Rough figures, taken from calculations and perturbed at random.

This section concerns a PdS2/HfS2 heterobilayer (remark: this method failed a lab check: barrier for holes), whose valence band offset ΔEv (positive if lower in PdS2) in approximate r²SCAN+rVV10 with HSE06 band edges is -0.6 eV.
As for a BiBrTe/TiNBr heterobilayer (remark: this method failed a lab check: barrier for holes), the valence band offset ΔEv (positive if lower in BiBrTe) with approximate r²SCAN+rVV10 with HSE06 band edges comes out at about -0.89 eV.
We consider GeBi2Te4 on WSi2N4 (remark: this method failed a lab check: barrier for holes), for which the approximate r²SCAN+rVV10 with HSE06 band edges valence band offset ΔEv (positive if lower in GeBi2Te4) is about -0.55 eV.
We consider a Mo0.25W0.75S2/MoTeS heterobilayer (remark: this method failed a lab check: barrier for holes), for which the approximate r²SCAN+rVV10 with HSE06 band edges valence band offset ΔEv (positive if lower in Mo0.25W0.75S2) is -0.78 eV.
Density functional theory with approximate r²SCAN+rVV10 with HSE06 band edges puts the valence band offset ΔEv (positive if lower in SnO) for SnO on CdBr2 (remark: this method failed a lab check: barrier for holes) at -1.6 eV.
Result for a SnS/PtS2 heterobilayer (remark: this method failed a lab check: barrier for holes), approximate r²SCAN+rVV10 with HSE06 band edges level, valence band offset ΔEv (positive if lower in SnS): about -1.21 eV.
The approximate r²SCAN+rVV10 with HSE06 band edges value of the valence band offset ΔEv (positive if lower in InSe) for an InSe/MoO3 heterobilayer (remark: unreliable, as it has next to no gap; this method failed a lab check: barrier for holes) is about -2.2 eV.
The approximate r²SCAN+rVV10 with HSE06 band edges prediction for the valence band offset ΔEv (positive if lower in GaS) of a GaS/Mo0.25W0.75Se2 heterobilayer (remark: this method failed a lab check: barrier for holes) is 1.56 eV.
Note that the approximate r²SCAN+rVV10 with HSE06 band edges valence band offset ΔEv (positive if lower in ZnPS3) for a ZnPS3/WSe2 heterobilayer (remark: this method failed a lab check: barrier for holes) is 1.7 eV.
Result for a HfS2/MgAl2S4 heterobilayer (remark: this method failed a lab check: barrier for holes), approximate r²SCAN+rVV10 with HSE06 band edges level, valence band offset ΔEv (positive if lower in HfS2): 0.8 eV.
Question: For a WSeTe/SnSe2 heterobilayer (remark: unreliable, as it has next to no gap; this method failed a lab check: barrier for holes), what is the valence band offset ΔEv (positive if lower in WSeTe) in approximate r²SCAN+rVV10 with HSE06 band edges? Answer: -1.26 eV.
For a system consisting of a MoS2/SbI3 heterobilayer (remark: this method failed a lab check: barrier for holes), the approximate r²SCAN+rVV10 with HSE06 band edges valence band offset ΔEv (positive if lower in MoS2) is about 0.13 eV.
For the valence band offset ΔEv (positive if lower in GeH) for a GeH/SiH heterobilayer (remark: this method failed a lab check: barrier for holes), the approximate r²SCAN+rVV10 with HSE06 band edges value is about -0.39 eV.
